ML estimates for possibly hypothetical materials

## film of Os(0001) on α-MoB-structured MoB(112)
ML-r2SCAN+rVV10 results
remark: this method failed a lab check
separation work: 5.1 J/m²

## MgSnTeO6 [P321, no. 150], T = 300 K
ML-r2SCAN results
monoisotopic lattice thermal conductivity: 9 W/mK

## crystalline Nb3WC4 deposited on a-HfO2
ML-r2SCAN results
remark: a learned potential made the glass; this method failed a lab check
eWF: 4.1 eV

## SrAuGaSe3 [C2/m, no. 12], (101) face
ML-r2SCAN+rVV10 results
surface formation energy: 0.4 J/m²

## Y2MoN4 [P21212, no. 18]
ML-r2SCAN, quasi-harmonic to first order results
average linear CTE at room temperature (r2SCAN): 7 ×10⁻⁶ K⁻¹

## HfVP [Pnma, no. 62], P/Hf site exchange, charge: 0
ML-r2SCAN results
total energy change on exchanging the positions of two nearby atoms: 5.3 eV

## aluminum yttrium strontium oxide glass (Y/(Al+Y+Sr) = 0.3, Sr/(Al+Y+Sr) = 0.28)
an ML model of a learned potential results
density: 4.1 g cm⁻³

## TiGe2 [C2/m, no. 12], (10-1) face
ML-PBEsol results
E_vac − E_F: 4.5 eV